# Values estimated by a neural network for real and hypothetical materials (not calculations)

ML-r²SCAN gives Mg₃ScAgPd (Cmm2) a lowest Drude plasma frequency of 3.92 eV.

ML-r²SCAN predicts that Ni₉Ga₂As (P4/mmm) has a lowest Drude plasma frequency of 1.85 eV.